Estimates for ideal, clean interfaces

ML-estimated r2SCAN+rVV10 run on orthorhombic Cu2SnTe3(010)/cubic CaO(100) junction (remark: this method failed a lab check: work of separation) finished: work of separation = 0.4 J/m²
ML-estimated r2SCAN+rVV10 run on trigonal PtSe2(0001)/cubic GaN(100) junction (remark: this method failed a lab check: work of separation) finished: work of separation = 1.2 J/m²
ML-estimated r2SCAN+rVV10 run on tetragonal Hf3Si2(110)/pyrochlore Lu2Sn2O7(110) junction (remark: this method failed a lab check: work of separation) finished: work of separation = 4 J/m²
ML-estimated r2SCAN+rVV10 run on Pm-3n Nb3Sn(100) on Im-3m Nb(110) finished: work of separation = 4 J/m²
ML-estimated r2SCAN+rVV10 run on Ir(111)/ZrO2-terminated BaZrO3(001) interface (remark: this method failed a lab check: a work of adhesion's change between two substrates) finished: work of separation = 1.3 J/m²
ML-estimated r2SCAN+rVV10 run on R32 Ni3Se2(10-11) on Pnnm CuSe2(101) finished: work of separation = 0.7 J/m²
ML-estimated r2SCAN+rVV10 run on Fe(110)/TaSi2(0001) interface (remark: this method has passed no lab check, and failed one on pairs that react) finished: work of separation = 4.8 J/m²
ML-estimated r2SCAN+rVV10 run on cubic ScAuSn(110)/tetragonal AlInP2(100) [zincblende (110)] junction finished: work of separation = 1.5 J/m²